ML-r²SCAN+rVV10 predicts that CoAl(110) on a rutile-type ZnF<sub>2</sub>(110) substrate (remark: this method failed a lab check) has an ideal work of separation (W<sub>sep</sub>) of 0.80 J/m^2.
ML-hybrid DFT (HSE06) predicts that the (10-10) facet of ScF<sub>3</sub> (scandium fluoride) (space group P6/mmm, hexagonal) (from the bulk band edges) has an IP of 12.01 eV.
ML-DFT (r2SCAN) gives CrHf in contact with amorphous SiO<sub>2</sub> (remark: a learned potential made the glass) an unrelaxed work of separation of 2.72 J/m^2.
ML-DFT (r2SCAN) predicts that the (110) surface of Sm2Th2O7 (space group Fd-3m) (remark: 4f levels left out) has an IP of 4.91 eV.
ML-r²SCAN+rVV10 predicts that amorphous Ge48In6Se18Te28 (remark: a learned potential made the glass) has a Young's modulus (Y) of 33.9 GPa.
ML-hybrid DFT (HSE06) gives carbon on the oxygen site in CGa<sub>4</sub>O<sub>4</sub> (space group Cmc2<sub>1</sub>, orthorhombic) (remark: further charges may be stable) a trap level E<sub>t</sub> − E<sub>v</sub> (+1/0) of 1.71 eV.
ML-G0W0 with spin-orbit coupling gives In4Ta2O11 (space group P-1) an estimated energy band gap of 4.09 eV.
ML-DFT (r2SCAN) gives Ta2Nb8Rh (space group C2/m) a plasma frequency ω<sub>p</sub> of 4.99 eV.
ML-r²SCAN+rVV10 gives HI<sub>5</sub>Nb<sub>2</sub> (space group P2/c, monoclinic) a valence-band hole effective mass of 3.23 m_0.
ML-DFT (r2SCAN) gives a (001)-oriented Hf<sub>3</sub>La<sub>2</sub>Te<sub>2</sub> surface (space group I4/mmm, tetragonal) a surface formation energy of 0.38 J/m^2.
ML-HSE06 with spin–orbit coupling predicts that the InSb–In<sub>0.625</sub>Al<sub>0.375</sub>P<sub>0.375</sub>Sb<sub>0.625</sub> heterointerface, strained to InP (001) (remark: this method failed a lab check) has a conduction band offset (In<sub>0.625</sub>Al<sub>0.375</sub>P<sub>0.375</sub>Sb<sub>0.625</sub> relative to InSb) of 0.40 eV.
ML-HSE06 with spin–orbit coupling predicts that the InAs<sub>0.9375</sub>Sb<sub>0.0625</sub>–Hg<sub>0.1875</sub>Zn<sub>0.8125</sub>Se<sub>0.875</sub>Te<sub>0.125</sub> heterointerface, strained to GaAs (001) (remark: this method failed a lab check) has a conduction band offset (Hg<sub>0.1875</sub>Zn<sub>0.8125</sub>Se<sub>0.875</sub>Te<sub>0.125</sub> relative to InAs<sub>0.9375</sub>Sb<sub>0.0625</sub>) of 0.45 eV.
ML-hybrid DFT (HSE06) predicts that an aluminum-for-arsenic substitution in ZnAs<sub>2</sub> (zinc diarsenide) (space group P4<sub>3</sub>2<sub>1</sub>2, tetragonal) (remark: further charges may be stable) has a trap level E<sub>t</sub> − E<sub>v</sub> (+1/0) of 0.30 eV.
ML-hybrid DFT (HSE06) gives a zirconium-for-cadmium substitution in CdCu<sub>2</sub>S<sub>2</sub>SiTe<sub>2</sub> (space group Fmm2, orthorhombic) (remark: further charges may be stable) a trap level E<sub>t</sub> − E<sub>v</sub> (+1/0) of 0.83 eV.
ML-DFT (r2SCAN) predicts that amorphous Ga64In22Sn8Al6 oxide (remark: a learned potential made the glass) has a static dielectric constant ε<sub>0</sub> of 12.6.
ML-DFT (r2SCAN) predicts that Co<sub>2</sub>Ir<sub>3</sub> (space group Cmcm, orthorhombic) has a K<sub>0</sub> of 284 GPa.
ML-r²SCAN+rVV10 predicts that ZnGa2SiAs4 (space group P-42m) (temperature: 300) has an isotopically pure average lattice thermal conductivity at room temperature (r2SCAN, BTE) of 30.0 W/(m K).
ML-DFT (r2SCAN) predicts that Li<sub>2</sub>GeS<sub>3</sub> (lithium metathiogermanate) (space group Cc, monoclinic) has a high-frequency dielectric constant of 4.40.
ML-DFT (r2SCAN) gives Ba3Sr on amorphous ZrO2 (remark: a learned potential made the glass) an unrelaxed work of separation of 2.99 J/m^2.
ML-r²SCAN+rVV10 predicts that amorphous Zr71Te24Ge5 oxide (remark: a learned potential made the glass) has a mass per unit volume of 5.36 g cm⁻³.
ML-hybrid DFT (HSE06) gives a-Sn<sub>0.26</sub>Te<sub>0.57</sub>Se<sub>0.17</sub> (remark: a learned potential made the glass) an estimated band gap E<sub>g</sub> excluding band-tail states of 1.21 eV.
ML-RPBE gives a (110)-oriented Fe<sub>11</sub>Mn<sub>5</sub> surface (space group P4/mmm, tetragonal) a RPBE adsorption energy of H of -0.67 eV.
ML-r²SCAN+rVV10 predicts that a Td-MoTe<sub>2</sub> contact to single-layer PtSe<sub>2</sub> has an unrelaxed work of separation W<sub>sep</sub> of 0.28 J/m^2.
ML-r²SCAN+rVV10 gives GaP<sub>7</sub>Te<sub>8</sub> (space group P-3m1, trigonal) a shear modulus of elasticity of 18.1 GPa.